Estimates, from a fitted model

# ML-estimated elastic constant C12 [GPa]; ML-estimated Debye temperature [K]; ML-estimated formation enthalpy [eV/atom]; ML-estimated shear modulus [gigapascals]
NaGa (Pm-3m), 22.2, 260, -0.17, 15.9
TmYb, 19.1, 130, -0.03, 14.3
Ba2AlGeF11, 35.9, 328, -3.66, 27.2
MnAlPd2, 125, 275, -0.67, 42.0
Mn2.43Fe0.47Ba0.012Ca0.108Al1.98Si3O12, 110, 724, -2.93, 97
Si0.97Sn0.03, 58, 581, -0.03, 58
YCl (yttrium monochloride), 22.9, 246, -1.82, 19.6
Sm2Hf2O7, 108, 459, -3.84, 94